# Surrogate-model predictions (not simulated directly)

Mn3Sc2Si (No. 166), (11-23) facet by ML-r2SCAN -> direction-averaged surface stress (tensile positive) 0.50 N/m
CrPSe3 (Pnma), (011) surface by ML-r2SCAN+rVV10 -> direction-averaged surface stress (tensile positive) 0.29 N/m
PrGa4B (P6/mmm), (10-11) surface by ML-r2SCAN -> direction-averaged surface stress (tensile positive) 1.32 N/m
Bi2IrBa (No. 63), (011) facet by ML-r2SCAN+rVV10 -> direction-averaged surface stress (tensile positive) 0.92 N/m
NaNdNiWO6 (C2/c), (11-1) surface by ML-r2SCAN+U -> direction-averaged surface stress (tensile positive) 0.10 N/m
InBa2AsSe5 (No. 36), (010) facet by ML-r2SCAN+rVV10 -> direction-averaged surface stress (tensile positive) 0.27 N/m
Cu6VF12 (R-3), (11-20) surface by ML-r2SCAN -> direction-averaged surface stress (tensile positive) -0.05 N/m
Tm2O3 (No. 114), (110) facet by ML-r2SCAN -> direction-averaged surface stress (tensile positive) 0.60 N/m